# Approximate values from a learned model for real and hypothetical materials

[ML-r2SCAN and r2SCAN+rVV10] Nb2Ag4Bi4Te2O13 [P4/nmm]: optical permittivity ε_opt = 7.24
[ML-HSE06] Sc2MgGeO6 [P21/c, monoclinic]: optical permittivity ε_opt = 3.89
[ML-r2SCAN] Tl2Ta3Br9 [C2/m]: optical dielectric constant calculated with r2SCAN = 5.08
[ML-r2SCAN and r2SCAN+rVV10] BaSe2 [P-3m1, trigonal]: optical permittivity ε_opt = 5.55
[ML-HSE06] BaMg2Si2O7 [Pnma, orthorhombic]: optical permittivity ε_opt = 2.61
[ML-HSE06] Mg2NbAl3S8 [C2/m, monoclinic]: optical permittivity ε_opt = 6.12
[ML-HSE06] VSeI [R3m, rhombohedral]: optical permittivity ε_opt = 7.83
[ML-HSE06] NaLi3S2 [P-3m1, trigonal]: optical permittivity ε_opt = 3.62
[ML-HSE06] Ti(CO3)2 [Cmce, orthorhombic]: optical permittivity ε_opt = 3.44
[ML-HSE06] Ba3SeI2O7 [Pmmn, orthorhombic]: optical permittivity ε_opt = 3.48
[ML-r2SCAN] Ca3Ta8CdO24 [I4122, tetragonal]: optical dielectric constant calculated with r2SCAN = 4.62
[ML-r2SCAN] P4S4 [P21/c, monoclinic]: optical dielectric constant calculated with r2SCAN = 4.93